Calculated results with some random noise added

When a Mg–Sr defect pair (Mg_Hf–Sr_Hf) in ordered Hf0.5Zr0.5O2 (Pc) (long-range-ordered alloy) is calculated with approximate HSE06 hybrid DFT (remark: the host may rearrange around Mg_Hf–Sr_Hf(+2); the host may rearrange around Mg_Hf–Sr_Hf(+1)), the transition level above valence band (+2/+1) is 0.75 eV. We ran approximate HSE06 hybrid DFT on a C–vacancy defect pair (C_Ga–Va_N) in hexagonal GaN (remark: C_Ga–v_N can rearrange into a lower defect) and found that its transition level above valence band (+1/0) is 3.27 eV. When Hf migration by the interstitial mechanism in Al2O3 (C2/m) (θ-phase, charge +2) is calculated with approximate r2SCAN meta-GGA (remark: r2SCAN's barrier changed by +0.30 eV from the smaller supercell to the larger, so it may not be converged in the cell's size), the migration barrier (along [0 1 0]) is 2.96 eV. When an Al–Sn defect pair (Al_Zn–Sn_Ga) in ZnGaInO4 (P2/m) (long-range-ordered alloy) is calculated with approximate HSE06 hybrid DFT, the binding energy (positive if they attract) (between neutral defects) is -0.47 eV. We ran approximate HSE06 hybrid DFT on a Si–vacancy defect pair (Si_Al–Va_La) in rhombohedral AlLaO3 (remark: the host may rearrange around Si_Al–v_La(0)) and found that its binding energy (positive if they attract) (Si_Al(+1) + v_La(-1) → Si_Al–v_La(0)) is 0.49 eV. We ran approximate HSE06 hybrid DFT on a S–Sb defect pair (S_Si–Sb_Si) in diamond cubic Si and found that its transition level above valence band (+1/0) is 0.98 eV. When a P–Zn defect pair (P_In–Zn_In) in ZB InP is calculated with approximate HSE06 hybrid DFT, the transition level above valence band (0/-1) is 1.21 eV. We ran approximate HSE06 hybrid DFT on a B–Ge defect pair (B_Si–Ge_Si) in alpha-quartz SiO2 (P3_221) and found that its transition level above valence band (0/-1) is 1.48 eV. When As on B's site in cubic BAs (F-43m) is calculated with approximate HSE06 hybrid DFT, the transition level below conduction band (+1/0) is 0.65 eV. When Al on Si's site next to interstitial H in ZrSiO4 (I41/amd) is calculated with approximate HSE06 hybrid DFT, the binding energy (positive if they attract) (between neutral defects) is 5.82 eV. When Mg on Zr's site next to Nb on Zr's site in monoclinic ZrO2 (P21/c) is calculated with approximate HSE06 hybrid DFT (remark: the host may rearrange around Mg_Zr–Nb_Zr(+2); the host may rearrange around Mg_Zr–Nb_Zr(+1)), the transition level above valence band (+2/+1) is 0.77 eV. We ran approximate HSE06 hybrid DFT on a Re–vacancy defect pair (Re_Mo–Va_Mo) in molybdenite (MoS2) (P6_3/mmc) (remark: the donor level of Re_Mo is probably too deep) and found that its binding energy (positive if they attract) (Re_Mo(+1) + v_Mo(-2) → Re_Mo–v_Mo(-1)) is 1.15 eV. We ran approximate HSE06 hybrid DFT on a Ta–vacancy defect pair (Ta_Sn–Va_Sn) in cassiterite (SnO2) (remark: Ta_Sn–v_Sn(+2) can rearrange into a lower defect; the host may rearrange around Ta_Sn–v_Sn(+2); a lower state of Ta_Sn–v_Sn(+2) may be missing; Ta_Sn–v_Sn(+1) can rearrange into a lower defect; the host may rearrange around Ta_Sn–v_Sn(+1); Ta_Sn–v_Sn can rearrange into a lower defect) and found that its transition level above valence band (+2/+1) is 1.5 eV. We ran approximate HSE06 hybrid DFT on a vacant Sb site in zinc-blende GaSb (remark: v_Sb(-1) can rearrange into a lower defect; v_Sb(-2) can rearrange into a lower defect; v_Sb can rearrange into a lower defect; at or just beyond a band edge in HSE06) and found that its transition level below conduction band (-1/-2) is -0.19 eV. When a C–Lu defect pair (C_O–Lu_Hf) in baddeleyite-type HfO2 is calculated with approximate HSE06 hybrid DFT (remark: the host may rearrange around C_O–Lu_Hf(+5); C_O–Lu_Hf(+5) may not be converged; the host may rearrange around C_O(+6); C_O(+6) may not be converged), the binding energy (positive if they attract) (C_O(+6) + Lu_Hf(-1) → C_O–Lu_Hf(+5)) is 1.58 eV. We ran approximate HSE06 hybrid DFT on a Be–vacancy defect pair (Be_Ga–Va_Ga) in CuAu-I ordered In0.5Ga0.5As (long-range-ordered alloy) (remark: Be_Ga–v_Ga(-1) can rearrange into a lower defect; Be_Ga–v_Ga can rearrange into a lower defect; v_Ga can rearrange into a lower defect) and found that its binding energy (positive if they attract) (Be_Ga(-1) + v_Ga(-1) + h⁺ → Be_Ga–v_Ga(-1)) is 0.33 eV. We ran approximate HSE06 hybrid DFT on a S–Zn defect pair (S_O–Zn_Ga) in beta-Ga2O3 and found that its binding energy (positive if they attract) (between neutral defects) is 1.03 eV. When interstitial H next to interstitial O in bixbyite In2O3 (Ia-3) is calculated with approximate HSE06 hybrid DFT, the binding energy (positive if they attract) (Fermi level at the conduction band's bottom) is 1.06 eV. When a B–vacancy defect pair (B_Si–Va_N) in sinoite (Si2N2O) is calculated with approximate HSE06 hybrid DFT (remark: B_Si–v_N(+2) can rearrange into a lower defect; B_Si–v_N can rearrange into a lower defect; v_N can rearrange into a lower defect), the binding energy (positive if they attract) (B_Si(+1) + v_N(+1) → B_Si–v_N(+2)) is 3.54 eV. When a Be–Si defect pair (Be_B–Si_B) in hexagonal BN is calculated with approximate HSE06 hybrid DFT, the transition level above valence band (+1/0) is -0.04 eV. We ran approximate r2SCAN meta-GGA on Cl interstitial migration in 4H-SiC (singly negative) and found that its migration barrier (within the (0 0 1) plane) is 1.4 eV. When Br interstitial migration in zinc-blende ZnTe (singly positive) is calculated with approximate r2SCAN meta-GGA (remark: The final single points moved r2SCAN's barrier by -0.15 eV, so it depends on the k-points, or on which electronic state a run finds), the migration barrier (in all three dimensions) is 0.83 eV. We ran approximate HSE06 hybrid DFT on a B–B defect pair (B_Si–B_Si) in zinc-blende Si0.5Ge0.5 (F-43m) (long-range-ordered alloy) (remark: B_Si–B_Si(-2) can rearrange into a lower defect; B_Si(-1) can rearrange into a lower defect) and found that its binding energy (positive if they attract) (B_Si(-1) + B_Si(-1) → B_Si–B_Si(-2)) is -0.11 eV. We ran approximate HSE06 hybrid DFT on diffusion of the La_Al-Va_Al complex in wurtzite AlN (triply negative) and found that its migration barrier (within the (0 0 1) plane) is 3.1 eV.